| Compound | Space group | Method | CBM effective mass [m_e] |
|---|---|---|---|
| Sr3CoNbO7 | Cm | ML-r2SCAN+U | 0.76 |
| C16H10ClN3O2Cu | P21/m, no. 11 | ML-r2SCAN+rVV10 | 10.7 |
| HgO6Sc2Si | P-1, no. 2 | ML-r2SCAN+rVV10 | 0.82 |
| Br3CsRb2 | P-3m1, no. 164 | ML-r2SCAN+rVV10 | 0.38 |
| F4H6N2Si | P21/c, no. 14 | ML-r2SCAN+rVV10 | 0.56 |
| CuMoO4 | P21/c, no. 14 | ML-HSE06 with spin-orbit coupling where it matters | 6.7 |
| Ca2MgN2 | P3112, no. 151 | ML-r2SCAN meta-GGA | 0.30 |
| H4NP2Se7Ta | P21/c, no. 14 | ML-r2SCAN+U | 1.29 |
| Ba3CaN6P2 | P-3m1, no. 164 | ML-r2SCAN meta-GGA | 0.52 |
| AlBiCdTe | R3m, no. 160 | ML-r2SCAN meta-GGA | 0.051 |
| NbO32Sm8V7 | R-3, no. 148 | ML-r2SCAN+rVV10 | 7.8 |
| Ba4K4P4Sb4Sr3 | P-62m, no. 189 | ML-r2SCAN+rVV10 | 0.31 |
| CoO8Tc2 | C2/m, no. 12 | ML-r2SCAN+U+rVV10 | 2.49 |
| C17H10BrNO3 | P-1, no. 2 | ML-r2SCAN+rVV10 | 7.2 |
| AuKSe3U | Cmcm, no. 63 | ML-r2SCAN+rVV10 | 3.9 |
| Cr3RbTe3 | P63/m, no. 176 | ML-r2SCAN meta-GGA | 0.83 |
| Bi2CaMgO5 | P-1, no. 2 | ML-r2SCAN meta-GGA | 0.59 |
| Ge2S7Sc4Te | P-42m, no. 111 | ML-r2SCAN+rVV10 | 0.32 |
| C7H11NiI2N2 | C2/m, no. 12 | ML-r2SCAN+rVV10 | 14.3 |
| BrH17O5SSn13 | P21, no. 4 | ML-r2SCAN+rVV10 | 1.15 |
| C10H16K2N2O2 | C2/c | ML-r2SCAN+rVV10 | 3.5 |
| Cs2S6Sb2Sn | P-3, no. 147 | ML-r2SCAN+rVV10 | 0.52 |
| As2Cs3Ga | P21/c, no. 14 | ML-r2SCAN+rVV10 | 0.29 |
| AsBaMg2O8V | I41/acd, no. 142 | ML-r2SCAN meta-GGA | 6.1 |